Predictions of a model fitted to DFT for materials that may not exist (not calculations).

According to ML-r2SCAN, RaSrTiSnO6 (F-43m) has a hole effective mass of 1.94 m0.